These calculated values have been blurred a little, so none is exact.

Our approximate DFT-r2SCAN estimate of the average segregation energy per defect for a Σ5(310) grain boundary in Mo with C at interstitial site 1, O at interstitial site 2 and substitutional C at the tight site is -1.75 eV.
For a system consisting of the O-decorated Σ11(113) boundary in Rh (interstitial position 1), the approximate r2SCAN (VASP, on a learned potential's structure, cutoff ev: 450, grain ang: 14, mesh ang: 32, relaxed ang: 9, semicore: True) average segregation energy per defect is -1.2 eV.
For a (20-23) grain boundary in Ru with a vacancy at the tight site, the approximate r2SCAN (VASP, on a learned potential's structure, coarse mesh) average segregation energy per defect is -2.19 eV.
With exchange and correlation described by approximate DFT-r2SCAN, the average segregation energy per defect for a Σ17(410) grain boundary in Rh with N in hole 1 and O in hole 3 and its roomy atom taken out and N for its tight atom is about -1.00 eV.
The entry for the P-doped Ir Σ9(221) grain boundary (interstitial site 1) records the approximate DFT-r2SCAN average segregation energy per defect as -1.66 eV.
If you need the average segregation energy per defect for a Σ7(123) grain boundary in Mo with O in hole 1, approximate r2SCAN (VASP, on a learned potential's structure, cutoff ev: 450, mesh ang: 32, semicore: True) gives -2.99 eV.
The approximate DFT-r2SCAN value of the average segregation energy per defect for a Σ7(123) grain boundary in W with B in hole 2 is about -3.76 eV.
We consider a Σ19(116) grain boundary in Cu, second form, with C in hole 3 and C for its roomy atom and its tight atom taken out, for which the approximate DFT-r2SCAN average segregation energy per defect is -1.35 eV.
Entry for the Ru(10-15) GB with S_i at site 1: approximate DFT-r2SCAN average segregation energy per defect = -2.4 eV.
In this work, the average segregation energy per defect for the Ru(21-30) GB with N_i at site 1 at the approximate r2SCAN (VASP, on a learned potential's structure, cutoff ev: 450, mesh ang: 32, semicore: True) level is -1.75 eV.
For a (10-12) ruthenium grain boundary with the atom at the spacious site removed, approximate r2SCAN (Ansatz, on a learned potential's structure, grain ang: 16, mesh ang: 50, relaxed ang: 10) gives the average segregation energy per defect as -0.47 eV.
The average segregation energy per defect obtained with approximate r2SCAN (Ansatz, on a learned potential's structure, mesh ang: 32, spin orbit: True) for W Σ9(114) GB (form II) + Cl_W (loose site) is about -2.44 eV.
